Estimates, from a fitted model

The ML-estimated H_V of scandium yttrium hydride (Sc0.51Y0.49H1.88) is usually quoted as 5.5 gigapascals.
The ML-estimated Young modulus of MoNb0.6Ta0.4V is usually quoted as 191 GPa.
The ML-estimated band gap energy of LiCuBO3 (P-1, No. 2) is usually quoted as 3.08 electron-volts.
The ML-estimated refractive index of BaClBr is usually quoted as 1.81.
The ML-estimated enthalpy of formation ΔH_f of Na8N2Te is usually quoted as -0.47 eV atom⁻¹.
The ML-estimated atomic volume of H10AuSi6Cl is usually quoted as 14.96 Å^3.
The ML-estimated band gap energy of Cd0.5Zn0.5S0.48Se0.52 (P6_3mc, No. 186) is usually quoted as 2.47 electron-volts.
The ML-estimated enthalpy of formation ΔH_f of cesium lithium gadolinium chloride (Cs3LiGdCl7) is usually quoted as -2.43 eV atom⁻¹.